Estimates, from a fitted model

For each compound: ML-estimated band gap [eV]; ML-estimated static permittivity; ML-estimated atomic volume [Å³]; ML-estimated characteristic Debye temperature [K]
Na6V2H2S9, 2.2, 8.1, 21, 246
Ca3Ga2N4, 2.9, 18.3, 13.9, 519
Ga2SiSe (I-42d), 1.7, 13.6, 23, 325
La0.9Ce0.1Br2.25I0.75, 3.8, 10.4, 33, 162
Cd0.2In2.4Ag0.4Se3.6S0.4, 1.4, 11.6, 28, 183
In0.4Al0.6N, 3.2, 10.3, 12.2, 605
Cu3Li0.1Na0.9O6Sn2, 2.2, 8.7, 13.2, 371
Li2CuBr4, 2.0, 6.9, 24, 168
KZnH5C1.8Ba0.2P2O6, 6.0, 5.6, 11.6, 342
TaAu3O4, 1.6, 14.5, 14.8, 191
Ca0.303Ba0.707AgSb, 0.65, 20.8, 29, 218
Cs0.4Rb0.6CdBr3, 3.9, 8.9, 33, 135
NaSr6Nb7O24, 3.8, 49.4, 13.6, 451
Ba6ZrGa2Se10.8S0.2, 2.0, 13.6, 30, 200
SbHS, 2.0, 16.0, 21, 184
Bi2TeH22C8I8N2, 1.4, 6.0, 17.6, 152